Estimates from a network trained on simulations for possibly hypothetical materials:

Task: estimate the ML-r²SCAN result for NiSb2 [Immm].
Answer: enthalpy of formation -0.11 eV/atom

Q: What does ML-r²SCAN give for a (10-11)-oriented Tl3SbO3 surface [R3m]?
A: The surface energy γ is 0.17 J m⁻².

Q: What does ML-r²SCANh give for CdGa18P18Se [P1]?
A: The static relative permittivity is 11.1.

Q: What does ML-r²SCAN+rVV10 give for TiN(001) deposited on SnO2-ended BaSnO3(001) (remark: this method failed a lab check)?
A: The separation work is 2.03 J m⁻².

Task: estimate the ML-r²SCAN result for Rh with Te in solid solution (850 K).
Answer: grain boundary segregation free energy -0.90 eV

Q: What does ML-r²SCAN+rVV10 give for Tm2ScAlGa2S9 [C2/c] (remark: without LO-TO splitting)?
A: The ω_max(Γ) is 446 cm^-1.

Task: estimate the ML-r²SCAN result for a (312)-oriented Ta6GaZn surface [P4/mmm].
Answer: vacuum work function 4.05 eV

Q: What does an ML model of a dielectric-dependent hybrid + spin-orbit coupling give for the interface of LaScxY1−xO3 (x = 0.75) with CaGeO3 grown on KTaO3(001) (remark: this method failed a lab check)?
A: The conduction band lineup (CaGeO3 measured from LaSc0.75Y0.25O3) is -3.09 eV.